A machine-learned model estimated all of the following values to approximate the stated functional; they are not calculations or measurements. Some random noise has been added.

Result for the Na_i defect at the plane of contact between NiSi2 and SiGe (100) (remark: an idealized interface), ML-predicted r2SCAN meta-GGA level, solute segregation energy (energy with the dopant at its preferred interface site less that with it in the semiconductor): about -1.19 eV.
We report the ML-predicted r2SCAN meta-GGA dopant segregation energy (positive if the dopant prefers the semiconductor interior to every interface site) for the Er3Si5 (AlB2 type with ordered vacancies)/Si (110) interface with interstitial O (remark: an idealized interface) as about -1.20 eV.
ML-predicted r2SCAN+rVV10 | Ba (110)/N-terminated Ti3AlN (001) with a sheet density of 1.0e15 S atoms per cm² between film and substrate (remark: this method has passed no lab check, and failed one on pairs that react) | relaxed film-substrate work of separation | 1.8 J/m^2
The ML-predicted HSE06 hybrid DFT functional places the Eb (positive = bound) for neutral defects for a Hf interstitial defect adjacent to Cr at the Zr position in monoclinic zirconium(IV) oxide (No. 14) at 6.4 eV.
Turning to the Ru interstitial paired with a substitutional Y impurity at the Si site in zinc blende SiGe (F-43m, an ordered alloy), the ML-predicted HSE06 hybrid DFT pair binding energy (energy cost of separating the pair) for neutral defects amounts to 2.06 eV.
The trap binding energy (last interstitial only, all species neutral, positive if trapped) that ML-predicted HSE06 hybrid DFT assigns to an extra Fe atom between lattice sites bound to a monovacancy with three Mg substituted in its first shell in diamond cubic silicon (Fd-3m) is 2.68 eV.
The entry for the TeN3V complex in diamond cubic elemental silicon (remark: all defects neutral) records the ML-predicted HSE06 hybrid DFT total binding energy as about 10.5 eV.
The ML-predicted HSE06 hybrid DFT number for the binding energy Eb (neutral pair from neutral constituents, positive = bound) of an interstitial Zn atom adjacent to a F atom occupying a Ge lattice site in zinc-blende SiGe (an ordered alloy) is about 3.1 eV.
The binding energy (positive if they attract) (between neutral defects) for a pair made of Br on the S site and P on the W site (BrS–PW) in 2H-WS$_{2}$ (No. 194), according to ML-predicted HSE06 hybrid DFT, is about 2.7 eV.
This section concerns a substitutional chlorine atom neighboring a substitutional nitrogen atom in α-germanium, whose pairing energy (neutral pair from neutral constituents, isolated defects minus complex) in ML-predicted HSE06 hybrid DFT is 2.17 eV.
Evaluating the E_bind (positive means attraction) for neutral pair from neutral constituents for Ag on Zn's site next to interstitial B in zinc-blende ZnSe (F-43m) with ML-predicted HSE06 hybrid DFT gives 3.0 eV.
Density functional theory with ML-predicted HSE06 hybrid DFT puts the E$_{bind}$ (positive means attraction) for neutral pair from neutral constituents for a vacancy of O next to Br on O's site in rutile TiO2 (P42/mnm) at 0.8 eV.
The entry for Sn on a host lattice site at the interface of Si (100) with an overlayer of ScB12 (relaxed from COD 1511397) (remark: an idealized interface) records the ML-predicted r2SCAN meta-GGA solute segregation energy (energy with the dopant at its preferred interface site less that with it in the semiconductor) as about -0.69 eV.
